Throughout this document, values are a machine-learned model's estimates of what the named functional would produce, not calculations or measurements. Some random noise has been added.

In the ML-estimated r2SCAN description of one zinc atom in an interstitial position at the Si(001) face beneath a layer of a-Sc₀.₉Al₀.₁O₁.₅ (remark: an idealized interface; a learned potential made the glass), the interface segregation energy (lowest-energy interface site minus semiconductor bulk site) is -2.1 eV.
Using ML-estimated r2SCAN, we find that the interface segregation energy for ruthenium at an interstitial site at the interface that Si(001) forms with PtIn₂ (remark: an idealized interface) is -1.9 eV.
In this work, the interfacial segregation energy (energy at the preferred interface site, taking the semiconductor interior as zero) for chromium at an interstitial site at an interface site in the Hf₂Pd/Si(001) stack (remark: an idealized interface) at the ML-estimated r2SCAN level is -2.1 eV.
System: one tin atom in place of a host Si atom at the plane of contact between VH₂ and Si(001) (remark: an idealized interface); functional: ML-estimated r2SCAN; segregation energy: -0.5 eV.
For tantalum at an interstitial site at the boundary between Si(111) and a film of Hf₃Si₂ (remark: an idealized interface), we find the ML-estimated r2SCAN segregation energy (dopant energy at the best interface site minus that inside the semiconductor) to be -2.8 eV.
The value we adopt for the ML-estimated r2SCAN segregation energy per dopant atom of the Au_i defect at the buried interface of a-Y₂Zr₂O₇-covered Si₃Ge(001) (remark: an idealized interface; a learned potential made the glass) is -1.74 eV.
